Estimates, from a fitted model

ML-estimated refractive index:
CaTiOF4, 1.59
FeK4(ClO)2, 1.60
BiBS3, 2.92
Cd0.98Mn0.992Mg0.0207Zn0.0013Fe0.006Pd2O6, 3.01
Ga(HO)3, 1.65
Zr6Be3Al2O18, 2.01
Mg0.61Mn0.39SiN2, 2.07
FeAl(BS3)2, 2.39